ML estimates for real and hypothetical materials.

[ML-DFT (r2SCAN)] Y₃MgPt₂AgIn₂ (Amm2): formation enthalpy = -0.89 eV per atom
[ML-r2SCAN+rVV10] O₁₂H₁₄CaTe₈ (P2₁/c): formation enthalpy = -1.02 eV per atom
[ML-DFT (r2SCAN)] RbAsClF₃ (P1̄): formation enthalpy = -2.29 eV per atom
[ML-r2SCAN+rVV10] Cs₁₀Rb₅Cu₃Sb₆ (I4₁md): formation enthalpy = -0.48 eV per atom
[ML-r2SCAN+U] CuMgP₂O₇ (P1̄): formation enthalpy = -2.39 eV per atom
[ML-DFT (r2SCAN)] Sr2ZnMg2 (C2/m): formation enthalpy = -0.09 eV per atom
[ML-r2SCAN+rVV10] GaMgBi (I4mm): formation enthalpy = 0.03 eV per atom
[ML-DFT (r2SCAN)] Y₁₂NbCo₃₅Sn₂₄ (Cmmm): formation enthalpy = -0.25 eV per atom
[ML-hybrid DFT (HSE06)] MgHgS₂ (P4̄m2): formation enthalpy = -0.91 eV per atom
[ML-HSEsol] Ra₃Mo₂O₉ (C2/c): formation enthalpy = -2.55 eV per atom
[ML-r2SCAN+U] Sb3CrO7 (P212121): formation enthalpy = -1.70 eV per atom
[ML-optB86b-vdW] Pr₃O₄(NO₃)₂ (P2): formation enthalpy = -2.02 eV per atom